These calculated values have been blurred a little, so none is exact.

Using approximate HSE06, we find that the metastable transition level (6−/7−) below Ec for W on Hf's site next to a vacancy of Hf in HfZrO4 (Pc, an ordered alloy) (remark: some electrons of W_Hf–v_Hf(-7) may be the host's own; W_Hf–v_Hf(-7) may not be converged; W_Hf–v_Hf can rearrange into a lower defect; a level of W_Hf–v_Hf may be missing) is 0.19 eV.
As for the gallium nitride–Ga0.6Pr0.4O0.91N0.39 interface (remark: a learned potential made the glass; 4f levels left out), the VBO (barrier for holes) with approximate r2SCAN with hybrid band edges comes out at about 0.16 eV.
The approximate LDA (Quantum ESPRESSO, on a learned potential's structure) result for the segregation energy per defect of a (10-11) grain boundary in Ru with its tight atom taken out is -1.68 eV.
The approximate r2SCAN prediction for the migration barrier for 3D percolation of v_Ag-mediated Re_Ag diffusion in fcc metallic silver (Fm-3m) (remark: The lowest form has the vacancy as far from the guest as the definition allows, so they may repel, and be kept together only by the definition) is about 0.8 eV.
Note on Si0.75Ge0.25 on (001) Si with B substitution for either Ge or Si at the interface (1.69×10¹⁴ cm⁻²) (remark: the alloy is an ordered stand-in): E_seg (relative to bulk Si0.75Ge0.25) with approximate r2SCAN is about -0.04 eV.
Property: segregation energy ΔE_seg vs. bulk; system: Se for Si in the film (site 8, with 5 Ti and 4 Si as neighbours) at a contact of amorphous Ti0.50Si0.50 on Si, wide sample 10; approximate HSE06 + spin-orbit coupling value: -1.43 eV.
With the approximate r2SCAN functional, the segregation energy per defect for a Σ11(113) Rh grain boundary with P segregated to interstitial site 2 works out to about -0.78 eV.
Checked the approximate r2SCAN donor level (1+/0) above Ev for the vacancy-hafnium pair (v_Ge–Hf_Ge) in alpha-quartz germanium(IV) oxide (P3_121) (remark: the host may rearrange around Hf_Ge–v_Ge(+1)) and got about -0.39 eV.
Note on the phosphorus-boron pair (P_Si–B_Si) in hafnon (hafnium(IV) silicate): binding energy for neutral defects (energy cost of separating the pair) with approximate HSE06 is 5.8 eV.
The approximate HSE06 + spin-orbit coupling VBO (first layer relative to the second layer) for the Ga0.625Al0.375P–gallium phosphide heterointerface, pseudomorphic on Al0.375Ga0.625P(001) is about -0.5 eV.
The table lists the approximate r2SCAN with HSE06 band edges p-type Schottky barrier for an iridium contact on In2AsP (110) (remark: this method failed a lab check: a barrier's change between two contacts on one III–V crystal; this method failed a lab check: a barrier's change between two nitrides or other such compounds on Si or Ge) as 1.0 eV.
The approximate r2SCAN (VASP, relaxed) prediction for the segregation energy ΔE_seg vs. bulk of substitutional In on Si site 2 (1 Ti, 2 Ge and 2 Si neighbors) in plane 1 of the amorphous Ti0.33(Si,Ge)0.67/Si0.5Ge0.5 interface (sample 2) is -0.79 eV.
